Surrogate-model predictions

Q: What does ML-estimated HSE06 give for the nearest-neighbour pair of N at an interstitial site and an extra Cl atom between lattice sites in rutile SnO2 (space group P42/mnm) (remark: shallow levels aren't counted)?
A: The (+1/0) level measured from the valence band maximum is 1.73 eV.

Task: estimate the surrogate HSE06 result for the 1NN complex of substitutional Y on the Al site with an interstitial H atom in sapphire (Al2O3) (remark: shallow levels aren't counted).
Answer: ε(+1/-1) − E_V 5.42 eV

Q: What does ML-HSE06 give for the V_As defect in the first coordination shell of Sn occupying one B site in cubic BAs (space group F-43m) (remark: shallow levels aren't counted)?
A: The ε(+1/0) − E_V is 0.51 eV.

Q: What does surrogate HSE06 give for a complex of a Cd_Si substitution and Y in place of one Si atom in α-quartz SiO2 (remark: shallow levels aren't counted)?
A: The transition level for -2/-3 relative to the VBM is 4.54 eV.

Q: What does ML-HSE06 give for Fe on Ga's site next to interstitial Na in wurtzite GaN (remark: shallow levels aren't counted)?
A: The ε(+1/0) above the valence band maximum is 2.04 eV.

Q: What does ML-HSE06 give for Pd on C's site next to interstitial F in diamond (remark: shallow levels aren't counted)?
A: The transition level above valence band (-2/-3) is 4.98 eV.

Q: What does surrogate HSE06 give for Cd substituting for Zr paired with a Sb atom occupying a Zr site in HfZrO4 (space group Pc) (an ordered alloy) (remark: shallow levels aren't counted)?
A: The +1/0 level relative to the VBM is 0.91 eV.

Task: estimate the estimated HSE06 result for the nearest-neighbour configuration of Ga occupying one Cu site and substitutional Sc on the Cu site in cuprite Cu2O (remark: shallow levels aren't counted).
Answer: +1/0 level, VBM-referenced 1.64 eV